Estimated by a model fitted to DFT

ML-r2SCAN+rVV10 gives R-3m RbErO2(0001) on P63/mmc BN(0001) a work of separation of 0.2 J/m2.
ML-r2SCAN+rVV10 gives TiO2(100) (P4_2/mnm) on top of CuBSe2(101) a work of separation of 0.7 J/m2.
ML-r2SCAN+rVV10 predicts that HfB2(0001) on top of Nb2GaC(0001) has a work of separation of 7.8 J/m2.
ML-r2SCAN+rVV10 predicts that TaAs(001) on top of CaMg2Bi2(0001) (remark: this method failed a lab check: work of separation) has a work of separation of 1.9 J/m2.
ML-r2SCAN+rVV10 gives Ti3AlN(110) on top of Al(110) a work of separation of 4.5 J/m2.
ML-r2SCAN+rVV10 predicts that Ti3O(0001) on top of YAg(110) has a work of separation of 3 J/m2.
ML-r2SCAN+rVV10 predicts that Pmmn CuTe(001) on P-421c Pd4S(100) has a work of separation of 1.4 J/m2.
ML-r2SCAN+rVV10 gives Bi3Se4(0001) on top of Bi(01-12) a work of separation of 0.3 J/m2.